Surrogate-model predictions for materials that may not exist (not simulated directly).

Calculations on Al2O3 covered by largely disordered TaMo with ML-r2SCAN (remark: a learned potential made the glass) yield an unrelaxed work of adhesion of 2.92 J/m².
With ML-r2SCAN, we obtain for crystalline Hf3YN4 on amorphous Al2O3 with 2 O/nm² between them (remark: a learned potential made the glass) an unrelaxed work of adhesion of 3.66 J/m².
With ML-r2SCAN, we obtain for HfO2 covered by crystalline Ir3MgN4, interfacial oxygen 7 nm⁻² (remark: a learned potential made the glass) an unrelaxed work of adhesion of 3.35 J/m².
With ML-r2SCAN, we obtain for HfSiO4 covered by crystalline WZrC2 (remark: a learned potential made the glass) an unrelaxed work of adhesion of 1.26 J/m².
With ML-r2SCAN, we obtain for HfO2 covered by ReV (remark: a learned potential made the glass) an unrelaxed work of adhesion of 3.16 J/m².
Calculations on Al2O3 covered by Au3V, interfacial oxygen 2 nm⁻² with ML-r2SCAN (remark: a learned potential made the glass) yield an unrelaxed work of adhesion of 1.60 J/m².
With ML-r2SCAN, we obtain for Hf3Ni on amorphous HfO2 (remark: a learned potential made the glass) an unrelaxed work of adhesion of 3.79 J/m².
With ML-r2SCAN, we obtain for Bi on amorphous SiO2 (remark: a learned potential made the glass) an unrelaxed work of adhesion of 0.04 J/m².
Calculations on Al2O3 covered by largely disordered Tl3Ni with ML-r2SCAN (remark: a learned potential made the glass) yield an unrelaxed work of adhesion of 0.38 J/m².
Calculations on ZrO2 covered by Tc, interfacial oxygen 7 nm⁻² with ML-r2SCAN (remark: a learned potential made the glass) yield an unrelaxed work of adhesion of 2.68 J/m².
With ML-r2SCAN, we obtain for HfO2 covered by Lu3Co, interfacial oxygen 4.5 nm⁻² (remark: a learned potential made the glass) an unrelaxed work of adhesion of 3.99 J/m².
With ML-r2SCAN, we obtain for HfO2 covered by largely disordered Zr3Mo (remark: a learned potential made the glass) an unrelaxed work of adhesion of 3.81 J/m².
With ML-r2SCAN, we obtain for ZrO2 covered by AlSb, interfacial oxygen 7 nm⁻² (remark: a learned potential made the glass) an unrelaxed work of adhesion of 3.21 J/m².
With ML-r2SCAN, we obtain for Al2O3 covered by Ni3Ti, interfacial oxygen 2 nm⁻² (remark: a learned potential made the glass) an unrelaxed work of adhesion of 2.66 J/m².
Calculations on HfO2 covered by Os3Ag, interfacial oxygen 2 nm⁻² with ML-r2SCAN (remark: a learned potential made the glass) yield an unrelaxed work of adhesion of 1.93 J/m².
With ML-r2SCAN, we obtain for HfO2 covered by crystalline TaZrN2, interfacial oxygen 7 nm⁻² (remark: a learned potential made the glass) an unrelaxed work of adhesion of 4.52 J/m².
Calculations on HfSiO4 covered by AlTa with ML-r2SCAN (remark: a learned potential made the glass) yield an unrelaxed work of adhesion of 1.26 J/m².
Calculations on crystalline Ni3Ag on amorphous HfO2 with 2 O/nm² between them with ML-r2SCAN (remark: a learned potential made the glass) yield an unrelaxed work of adhesion of 1.86 J/m².
With ML-r2SCAN, we obtain for ZrO2 covered by Ti3Hf (remark: a learned potential made the glass) an unrelaxed work of adhesion of 4.66 J/m².
Calculations on ZrO2 covered by PbV with ML-r2SCAN (remark: a learned potential made the glass) yield an unrelaxed work of adhesion of 0.56 J/m².
With ML-r2SCAN, we obtain for Cd3Zr on amorphous ZrO2 (remark: a learned potential made the glass) an unrelaxed work of adhesion of 1.48 J/m².
Calculations on ZrO2 covered by Y3Tc with ML-r2SCAN (remark: a learned potential made the glass) yield an unrelaxed work of adhesion of 4.12 J/m².
With ML-r2SCAN, we obtain for Al2O3 covered by HfPb (remark: a learned potential made the glass) an unrelaxed work of adhesion of 0.69 J/m².
Calculations on CoHf on amorphous HfO2 with 2 O/nm² between them with ML-r2SCAN (remark: a learned potential made the glass) yield an unrelaxed work of adhesion of 3.81 J/m².